ML estimates for real and hypothetical materials (not first-principles results)

Ti2In5 on InP(001) / ML-r2SCAN meta-GGA / interfacial energy per unit area (γ$_{int}$): 0.58 J/m²
rhombohedral Ni$_{3}$S$_{2}$(10-11) on an orthorhombic PbBi$_{2}$S$_{4}$(100) substrate / ML-r2SCAN+rVV10 with HSE06 band edges (remark: this method failed a lab check) / Schottky barrier height for electrons: -0.09 eV
Sr2Pt4SnBa3 (P-4m2) / ML-r2SCAN+rVV10 / intraband plasma frequency: 2.57 eV
Ti4Re4H2C7 (Pca21), (010) surface / ML-r2SCAN meta-GGA / work function Φ: 4.14 eV
YSc$_{2}$Fe$_{5}$AgPd$_{5}$ (P4/mmm) / ML-r2SCAN meta-GGA / estimated band-gap energy: 0.00 eV
Si$_{0.9}$Dy$_{0.1}$O$_{1.95}$ gate dielectric on GaAs / ML-r2SCAN with hybrid band edges (remark: a learned potential made the glass; this method failed a lab check; 4f levels left out) / conduction band lineup (insulator measured from the semiconductor): 3.61 eV
Hg$_{6}$Si$_{2}$O$_{7}$ (C2/m), (100) surface plane / ML-r2SCAN meta-GGA / surface energy per unit area: 0.39 J/m²
ErCuO2 (P63/mmc) / ML-HSE06 hybrid DFT (remark: 4f levels left out) / estimated band-gap energy: 3.97 eV
amorphous magnesium silicon titanium oxide (Mg$_{0.53}$Si$_{0.42}$Ti$_{0.05}$O$_{1.47}$) / ML-r2SCAN meta-GGA (remark: a learned potential made the glass) / per-atom formation energy: -2.94 eV per atom
Mg$_{2}$Ag$_{8}$Nb (Immm) / ML-r2SCAN meta-GGA / intraband plasma frequency: 4.19 eV
1L Bi$_{2}$Se$_{3}$ supported on NbN(100) / ML-r2SCAN+rVV10 / unrelaxed work of adhesion: 1.55 J/m²
1L HfSe$_{2}$ supported on Bi(0001) / ML-r2SCAN+rVV10 with HSE06 band edges (remark: this method failed a lab check) / Schottky barrier height for electrons: 0.19 eV